Estimated by a model fitted to DFT

Formula; Symmetry; Case; Functional; Result
Cu2O; -; Sn atom at an interstitial site, q = 0, cuprite; estimated r2SCAN; hopping barrier for long-range diffusion 0.56 eV
In0.5Ga0.5As, with In and Ga in alternate (001) planes (the real alloy is mostly random); -; -1 state of mobile interstitial Au; estimated r2SCAN; hopping barrier for long-range diffusion 0.58 eV
GeO2; P3121; C migration by the interstitial mechanism, α-quartz, charge +2; ML-HSE06; migration enthalpy 1.26 eV
MgO; -; substitutional Sn on the Mg sublattice diffusing with a Mg vacancy carrying total charge -2, rock-salt; ML-predicted r2SCAN; kinetic barrier to long-range diffusion 2.43 eV
In2O3; Ia-3; interstitial cobalt diffusion, bixbyite, charge +1; ML-r2SCAN; diffusion barrier 1.06 eV
ZrSiO4; -; +1 state of Ta_int, zircon-type; estimated r2SCAN; hopping barrier for long-range diffusion 0.63 eV
LiTaO3; R3c; interstitial Ca atoms in charge state +2, rhombohedral; ML-r2SCAN; hopping barrier for long-range diffusion 1.87 eV
TiC; Fm-3m; Ni migration by the vacancy mechanism, rock-salt, on C's site, paired with a vacancy of C; ML-predicted r2SCAN; hopping barrier for long-range diffusion 4.74 eV
C; Fd-3m; migration of interstitial Ga, diamond-cubic, charge +3; ML-predicted r2SCAN; migration barrier 2.5 eV
ZnTe; F-43m; Mn interstitial carrying total charge +1, zinc-blende; ML-predicted r2SCAN; migration enthalpy 0.47 eV
ZnO; P63mc; interstitial Mo diffusion, wurtzite, charge +4; surrogate r2SCAN; migration enthalpy 1.37 eV
La2O3; P-3m1; As on interstitial sites carrying total charge +1, hexagonal; estimated r2SCAN; migration energy 0.97 eV
Ge; Fd-3m; bromine migration by the vacancy mechanism, diamond-cubic, on Ge's site, paired with a vacancy of Ge, charge +1; estimated r2SCAN; migration barrier 1.53 eV
ZrO2; P42/nmc; Ti migration by the interstitial mechanism, tetragonal, charge 0; ML-predicted HSE06; energy barrier for diffusion (excluding formation) 1.89 eV
MoS2; P63/mmc; migration of interstitial O, bulk 2H, charge -2; estimated HSE06; migration barrier 1.62 eV
ZnS; F-43m; Li_int carrying total charge +1, zinc-blende; estimated HSE06; hopping barrier for long-range diffusion 0.58 eV
bixbyite Y2O3; -; +3 state of N in interstitial configuration; ML-estimated r2SCAN; migration barrier 1.1 eV
SiC; -; S_C with a neighbouring V_C [-1], 4H; ML-predicted HSE06; rate-limiting migration barrier 3.59 eV
HfSiO4; -; As(O) diffusing via V(O) carrying total charge +3, zircon-type; ML-HSE06; energy barrier for diffusion (excluding formation) 2.81 eV
wurtzite GaN; -; interstitially diffusing S in the +2 charge state; surrogate HSE06; migration energy 1.4 eV
GaP; -; +2 state of vacancy-mediated Te_P (V_P partner), zinc-blende; surrogate HSE06; activation energy for migration 3.03 eV
Ga2O3; C2/m; platinum migration by the interstitial mechanism, β-phase, charge +4; surrogate HSE06; energy barrier for diffusion (excluding formation) 1.62 eV
Al2O3; C2/m; Bi_int [+1], θ-phase; ML-r2SCAN; migration barrier 0.87 eV
Y3Al5O12; Ia-3d; Re(i), q = +3, garnet; estimated r2SCAN; migration barrier 1.46 eV